Rough figures, taken from calculations and perturbed at random.

Note on Mg on B's site next to a vacancy of B in h-BN (P63/mmc) (remark: Mg_B–v_B(-2) may not be converged; Mg_B–v_B can rearrange into a lower defect; v_B can rearrange into a lower defect): pair binding energy for Mg_B (q = -1) + V_B (q = -1) → (Mg_B–V_B) (q = -2) (energy cost of separating the pair) with approximate DFT-HSE06 is about 2.09 eV.
As for a complex of interstitial N and substitutional Si on the Hf site (Nᵢ–Si_Hf) in monoclinic hafnium(IV) oxide (P2₁/c) (remark: N_i can rearrange into a lower defect), the pair binding energy for Si_Hf (q = 0) + Nᵢ (q = +1) → (Si_Hf–Nᵢ) (q = +1) (energy cost of separating the pair) with approximate DFT-HSE06 comes out at 1.30 eV.
The approximate DFT-HSE06 functional places the pair binding energy for E_F = E_v + E_g/2 (energy cost of separating the pair) for a complex of a substitutional P impurity and a substitutional Ge impurity (P_Si–Ge_Si) in elemental silicon at about 0.23 eV.
For Sr on Hf's site next to interstitial H in monoclinic HfO2 (P21/c) (remark: the host may rearrange around Sr_Hf–H_i(+2); a lower state of Sr_Hf–H_i(+2) may be missing; the host may rearrange around Sr_Hf(+2)), we find the approximate DFT-HSE06 pair binding energy for Fermi level at the host's own trapped hole's level (energy cost of separating the pair) to be -0.56 eV.
Approximate PBE0 pair binding energy for N_O (q = +1) + N_O (q = +1) → (N_O–N_O) (q = +2) (energy cost of separating the pair) for a complex of substitutional N on the O site and substitutional N on the O site (N_O–N_O) in o-hafnium(IV) oxide (Pca2₁): about 3.0 eV.
Entry for a complex of substitutional S on the N site and substitutional Be on the B site (S_N–Be_B) in cubic boron nitride: approximate PBE0 pair binding energy for Be_B (q = -1) + S_N (q = +1) → (Be_B–S_N) (q = 0) (energy cost of separating the pair) = about 0.74 eV.
With the approximate DFT-HSE06 functional, the pair binding energy for p-type limit, E_F = E_v (energy cost of separating the pair) for a complex of a substitutional In impurity and a substitutional Bi impurity (In_Ge–Bi_Ge) in germanium works out to 0.47 eV.
The approximate DFT-HSE06 value of the pair binding energy for Ge_Ga (q = +1) + S_O (q = 0) → (Ge_Ga–S_O) (q = +1) (energy cost of separating the pair) for a complex of substitutional S on the O site and substitutional Ge on the Ga site (S_O–Ge_Ga) in beta-gallium sesquioxide is -0.02 eV.
If you need the pair binding energy for Ca_Zr (q = -2) + Ca_Zr (q = -2) → (Ca_Zr–Ca_Zr) (q = -4) (energy cost of separating the pair) for a complex of substitutional Ca on the Zr site and substitutional Ca on the Zr site (Ca_Zr–Ca_Zr) in monoclinic zirconium(IV) oxide, approximate DFT-HSE06 gives about -1.0 eV.
Modelling a complex of interstitial H and substitutional Y on the Zr site (Hᵢ–Y_Zr) in hafnium zirconate (Pc, chemically ordered alloy) with approximate DFT-HSE06, one finds that the pair binding energy for n-type limit, E_F = E_c (energy cost of separating the pair) is about 0.56 eV.
The short answer is that the approximate DFT-HSE06 pair binding energy for E_F = E_v + E_g/2 (energy cost of separating the pair) for a complex of a vacancy on the O sublattice and substitutional Sc on the Ti site (V_O–Sc_Ti) in tetragonal strontium titanium trioxide (I4/mcm) (remark: sensitive to the host's soft mode; the perfect host can distort, which the reference lacks) is about -0.07 eV.
Approximate DFT-HSE06 | a complex of substitutional P on the Si site and substitutional Mg on the Si site (P_Si–Mg_Si) in 4H-carborundum | pair binding energy for n-type limit, E_F = E_c (energy cost of separating the pair) | about 1.25 eV
For a complex of substitutional Nb on the W site and substitutional C on the S site (Nb_W–C_S) in tungstenite (tungsten(IV) sulfide) (P6₃/mmc), the pair binding energy for C_S (q = -1) + Nb_W (q = -1) → (C_S–Nb_W) (q = -2) (energy cost of separating the pair) expected from approximate DFT-r2SCAN is -0.9 eV.
The approximate PBE0 functional places the pair binding energy for Zn_Al (q = 0) + Hᵢ (q = +1) → (Zn_Al–Hᵢ) (q = +1) (energy cost of separating the pair) for a complex of interstitial H and substitutional Zn on the Al site (Hᵢ–Zn_Al) in aluminium nitride at about 0.24 eV.
For a complex of a vacancy on the Si sublattice and substitutional P on the Si site (V_Si–P_Si) in alpha-quartz silicon(IV) oxide (remark: P_Si–v_Si(-1) has rearranged away from the named sites; the host may rearrange around P_Si–v_Si(-1); the host may rearrange around v_Si(-2)), the pair binding energy for P_Si (q = +1) + V_Si (q = -2) → (P_Si–V_Si) (q = -1) (energy cost of separating the pair) at the approximate DFT-HSE06 level of theory is 3.94 eV.
